Task: estimate the ML-r2SCAN result for Ca2Pd7Y3 (R-3m, #166).
Answer: heat of formation -0.78 eV per atom

Task: estimate the ML-r2SCAN+rVV10 with HSE06 band edges result for Ag(111) on a BeAl2O4(100) substrate.
Answer: n-SBH 5.42 eV

Q: What does ML-r2SCAN+rVV10 give for Hg3(BO3)2 (R-3c) (remark: without LO-TO splitting)?
A: The highest Γ-point phonon frequency is 1313 cm-1.

Task: estimate the ML-PBEsol result for Pd3Ge (Immm, #71).
Answer: heat of formation -0.41 eV per atom